These calculated values have been blurred a little, so none is exact.

Checked the approximate HSE06 E_b (Fermi level at the valence band maximum, isolated defects minus complex) for a carbon-on-silicon antisite neighboring interstitial hydrogen in 4H-silicon carbide and got 1.0 eV.
Turning to interstitial hydrogen neighboring interstitial hydrogen in zircon-type hafnium silicate, the approximate PBE0 E_b (H_i⁻ + H_i⁻ → (H_i-H_i)²⁻, isolated defects minus complex) amounts to about -0.05 eV.
Evaluating the E_b (Fermi level at the host's own trapped hole's level, isolated defects minus complex) for Li on Ga's site next to Zn on Ga's site in beta-Ga2O3 (C2/m) (remark: the host may rearrange around Li_Ga–Zn_Ga(+1)) with approximate HSE06 gives 1.08 eV.
Using approximate HSE06, we find that the E_b (Fermi level in the middle of the gap, isolated defects minus complex) for gallium-site iron neighboring interstitial fluorine in gallium nitride (remark: Fe_Ga–F_i can rearrange into a lower defect; F_i can rearrange into a lower defect) is about 0.32 eV.
The value we adopt for the approximate r²SCAN E_b (Cd_Ga⁻ + Cd_Ga⁻ → (Cd_Ga-Cd_Ga)²⁻, isolated defects minus complex) of gallium-site cadmium neighboring gallium-site cadmium in gallium phosphide is 0.05 eV.
Turning to scandium-site magnesium neighboring scandium-site zirconium in cubic scandium oxide, the approximate HSE06 E_b (Mg_Sc⁰ + Zr_Sc⁺ → (Mg_Sc-Zr_Sc)⁺, isolated defects minus complex) amounts to -0.30 eV.
The predicted E_b (C_Al⁻ + N_O⁻ → (C_Al-N_O)²⁻, isolated defects minus complex) for aluminum-site carbon neighboring oxygen-site nitrogen in alpha-alumina, using approximate PBE0, is about 2.00 eV.
Approximate HSE06 E_b (F_O⁰ + La_Hf⁻ → (F_O-La_Hf)⁻, isolated defects minus complex) for oxygen-site fluorine neighboring hafnium-site lanthanum in ordered Hf0.5Zr0.5O2 (Pc, no. 7, an ordered alloy): 0.21 eV.
This section concerns tin-site antimony neighboring a vacancy on the tin sublattice in tetragonal rutile tin dioxide (remark: Sb_Sn–v_Sn(+1) can rearrange into a lower defect; the host may rearrange around Sb_Sn–v_Sn(+1); Sb_Sn–v_Sn can rearrange into a lower defect; v_Sn(0) can rearrange into a lower defect; the host may rearrange around v_Sn(0); v_Sn can rearrange into a lower defect), whose E_b (Sb_Sn⁺ + V_Sn⁰ → (Sb_Sn-V_Sn)⁺, isolated defects minus complex) in approximate PBE0 is 0.95 eV.
The entry for carbon-site sulfur neighboring carbon-site sulfur in 4H-silicon carbide records the approximate HSE06 E_b (S_C⁰ + S_C⁺ → (S_C-S_C)⁺, isolated defects minus complex) as -0.4 eV.
Property: E_b (Sn_In⁺ + O_i⁰ → (Sn_In-O_i)⁺, isolated defects minus complex); system: indium-site tin neighboring the oxygen self-interstitial in bixbyite indium oxide (Ia-3, no. 206); approximate HSE06 value: about 0.20 eV.
Next is zinc-site lithium neighboring a vacancy on the gallium sublattice in IGZO (P2/m, no. 10, an ordered alloy) (remark: the host may rearrange around Li_Zn–v_Ga(-1); Li_Zn–v_Ga can rearrange into a lower defect; the host may rearrange around v_Ga(0); v_Ga can rearrange into a lower defect), where approximate PBE0 puts the E_b (Li_Zn⁻ + V_Ga⁰ → (Li_Zn-V_Ga)⁻, isolated defects minus complex) at about 0.50 eV.
The entry for a germanium vacancy neighboring interstitial lithium in germanium (remark: the atom fills the vacancy) records the approximate r²SCAN E_b (V_Ge²⁻ + Li_i⁺ → (V_Ge-Li_i)⁻, isolated defects minus complex) as 1.53 eV.
The approximate HSE06 prediction for the E_b (N_O⁻ + Ti_Mg⁰ → (N_O-Ti_Mg)⁻, isolated defects minus complex) of oxygen-site nitrogen neighboring magnesium-site titanium in magnesium oxide is about 0.58 eV.
For sulfur-site carbon neighboring sulfur-site selenium in 2H-molybdenum disulfide (P63/mmc, no. 194), the E_b (Fermi level at the valence band maximum, isolated defects minus complex) at the approximate HSE06 level of theory is about 0.05 eV.
Next is Mo on W's site next to N on S's site in 2H-WS2 (P63/mmc), where approximate HSE06 puts the E_b (Fermi level at the conduction band minimum, isolated defects minus complex) at -0.1 eV.
Checked the approximate r²SCAN E_b (Mg_B⁻ + N_B⁺ → (Mg_B-N_B)⁰, isolated defects minus complex) for boron-site magnesium neighboring a nitrogen-on-boron antisite in hexagonal boron nitride and got 2.14 eV.
